Estimates for ideal, clean interfaces

MgO2H2(0001) (P-3m1)/LaN(100) (Fm-3m) | ML-r2SCAN+rVV10 | work of separation 1 J m-2
P6/mmm NbAu2(10-10) on Fd-3m Bi2Ru2O7(111) | ML-r2SCAN+rVV10 | work of separation 4.13 J m-2
ZrPtGe(100) (Pnma)/TiSi2(001) (Cmcm) | ML-r2SCAN+rVV10 | work of separation 3.27 J m-2
Ta(100) (Im-3m)/ZrS(001) (P4/nmm) | ML-r2SCAN+rVV10 | work of separation 2.49 J m-2
Zn(0001) (P63/mmc)/PdCoO2(0001) (R-3m) | ML-r2SCAN+rVV10 | work of separation 4.15 J m-2
Cu6Sn5(100) (C2/c)/AlInP2(112) (P-4m2) [zincblende (110)] | ML-r2SCAN+rVV10 (remark: this method failed a lab check: work of separation) | work of separation 1.19 J m-2
Hf3Si2(110) (P4/mbm)/Gd2Ti2O7(110) (Fd-3m) | ML-r2SCAN+rVV10 (remark: this method failed a lab check: work of separation) | work of separation 2.92 J m-2
Ni3B(010) (Pnma)/La(100) (Fm-3m) | ML-r2SCAN+rVV10 | work of separation 3.91 J m-2
Tl(0001)–BaO-terminated BaTiO3(001) interface | ML-r2SCAN+rVV10 (remark: this method failed a lab check: a work of adhesion's change between two substrates) | work of separation 0.42 J m-2
Fm-3m Co(111) on P4/mmm TaRu(101) | ML-r2SCAN+rVV10 | work of separation 4.6 J m-2
P-3m1 SnS2(0001) on Fm-3m Na2Se(111) | ML-r2SCAN+rVV10 | work of separation 0.3 J m-2
I-42d AgInSe2(101) on F-43m YNiSb(100) | ML-r2SCAN+rVV10 | work of separation 1.39 J m-2
Ni5Ge3(100) (C2)/YPd3(100) (Pm-3m) | ML-r2SCAN+rVV10 | work of separation 3.37 J m-2
Pnma TiSi(001) on F-43m ZnS(111)A | ML-r2SCAN+rVV10 (remark: this method failed a lab check: work of separation) | work of separation 1.4 J m-2
C2/m CuAl(11-2) on Pnnm CaCl2(100) | ML-r2SCAN+rVV10 (remark: this method failed a lab check: work of separation) | work of separation 0.49 J m-2
Pd2Si(10-10) (P-62m)/GaN(10-10) (P63mc) | ML-r2SCAN+rVV10 (remark: this method failed a lab check: work of separation) | work of separation 2.29 J m-2
Pm-3m LiTl(110) on P-6m2 WC(10-11) | ML-r2SCAN+rVV10 | work of separation 2.26 J m-2
V3Si(110) (Pm-3n)/CsCl(110) (Pm-3m) | ML-r2SCAN+rVV10 (remark: this method failed a lab check: work of separation) | work of separation 0.75 J m-2
Ru2Si(010) (Pnma)/Na2O(110) (Fm-3m) | ML-r2SCAN+rVV10 (remark: this method failed a lab check: work of separation) | work of separation 1.68 J m-2
TiB2(0001) (P6/mmm)/ZrGe(110) (Pnma) | ML-r2SCAN+rVV10 | work of separation 3.46 J m-2
Ce(111)–C-terminated W2C(110) interface | ML-r2SCAN+rVV10 (remark: this method has passed no lab check, and failed one on pairs that react) | work of separation 4.11 J m-2
Pm-3m Ti3AlN(100) on Pm-3m VIr3(100) | ML-r2SCAN+rVV10 | work of separation 4.97 J m-2
Mo5Si3(110) (I4/mcm)/YPt3(110) (Pm-3m) | ML-r2SCAN+rVV10 | work of separation 4.47 J m-2
Ag3Sn(001) (Pmmn)/Ba3W2O9(11-20) (R-3c) | ML-r2SCAN+rVV10 (remark: this method failed a lab check: work of separation) | work of separation 0.61 J m-2